Machine-learning estimates, not calculations

When Im-3m Mo(100) on F-43m InP(110) is calculated with estimated r²SCAN+rVV10 (remark: this method failed a lab check: work of separation), the work of separation is 3.31 J/m². When a Mg(0001)/ReB2(10−10) (rhenium diboride structure) stack is calculated with estimated r²SCAN+rVV10 (remark: this method has passed no lab check, and failed one on pairs that react), the work of separation is 3.05 J/m². We ran estimated r²SCAN+rVV10 on I-42m Cu2CdSiTe4(001) on Fm-3m RbF(100) and found that its work of separation is 0.22 J/m². We ran estimated r²SCAN+rVV10 on Fe(110)/ZrSi2(001) and found that its work of separation is 3.77 J/m².